Predictions of a model fitted to DFT.

We ran ML-DFT-r2SCAN on RbKCdF4 (space group I4mm) and found that its conduction-band effective mass is 0.5 mₑ.

We ran ML-HSE06 with spin-orbit coupling where it matters, over all directions on Sn2Ge2O7 (space group P-1) and found that its conduction-band effective mass is 1.0 mₑ.